Neural-network predictions (not simulated directly).

| Formula | Functional | Remark | Result |
|---|---|---|---|
| CaGeN2 (110) [I-42d] on a B4C (010) [Cm] substrate | ML-r2SCAN+rVV10 with HSE06 band edges | - | VBO (CaGeN2 − B4C) -0.65 eV |
| KPrO2 (0001) [R-3m] on a K2MgH4 (001) [I4/mmm] substrate | ML-r2SCAN+rVV10 with HSE06 band edges | 4f levels left out | VBO (KPrO2 − K2MgH4) 0.99 eV |